crystal  symmetry  theory  interband ε2 (3 eV)
orthorhombic Tb3NaSe2  Immm, No. 71  ML-r2SCAN  5.2
orthorhombic Y6CoZn5  Cmmm, No. 65  ML-r2SCAN  13
cubic ScIn2Sn  Fm-3m, No. 225  ML-r2SCAN  14
monoclinic Zr10Zn14Ni28Sn7Pd  P21/m, No. 11  ML-r2SCAN  14
hexagonal Nb6PdAs2  P-62m, No. 189  ML-r2SCAN  19
Ta5C3  R-3m  ML-r2SCAN  16
Sc3BiOs3Pt7Rh6  I4/m  ML-r2SCAN  19
orthorhombic SrCaAg  Pnma, No. 62  ML-r2SCAN  2.3
tetragonal Zr6Sc2In2RuAu5  P4/mmm, No. 123  ML-r2SCAN  14
tetragonal Sc5TlGe4  I4/mmm, No. 139  ML-r2SCAN  14
hexagonal SrRh2Ni3  P6/mmm, No. 191  ML-r2SCAN  11
tetragonal Mn2PdZn8  P4/mmm, No. 123  ML-r2SCAN  13